Crystal; Space group; Method; Resistivity at 300 K [μΩ cm]
La15Sb9Au2SN4; Amm2; ML-DFT (r2SCAN); 143
WMn2Al2Si4; I4/mmm; ML-DFT (r2SCAN); 33
Er-Al compound ErAl2; #227; ML-DFT (r2SCAN); 31
ZrMn6Ge6 (zirconium manganese germanide); #191; ML-DFT (PBEsol); 81